Au8Sc4Sr (#139) | ML-DFT-r2SCAN | ΔEf: -0.79 eV atom⁻¹
film of Nb5Si3 on AlAs(110) | ML-DFT-r2SCAN | interface energy E_int: 1.48 J m⁻²
a-HfAlZrON (31 at.% Hf, 9.5 at.% Al, 2.6 at.% Zr, 8.6 at.% O and 48.5 at.% N) | ML-DFT-r2SCAN (remark: a learned potential made the glass) | ε(0): 23.5
Mg3PdTe4 (P-4m2) | ML-r²SCAN+rVV10 | G: 9.2 GPa
V2C on β-Ga2O3(001) | ML-DFT-r2SCAN | interface energy E_int: 0.78 J m⁻²
amorphous Si78Mg22 oxynitride with 22% N | an ML model of a learned potential | density: 2.57 g/cm^3
Mo3In2O12 (#167) | ML-DFT-HSE06 | clamped-ion dielectric permittivity ε(∞): 2.83
Co6CrCa25Te2O44 (#215) | ML-r²SCAN+U | B0: 111 GPa